Surrogate-model predictions

{"compound": "cubic SrPd2(110)/cubic Nb(110) interface", "method": "ML-predicted r2SCAN+rVV10", "W_sep [J m⁻²]": 3.2}
{"compound": "C2/c Y2GeO5(20-1) on C2/c Nb2O5(001)", "method": "ML-predicted r2SCAN+rVV10", "W_sep [J m⁻²]": 1.6}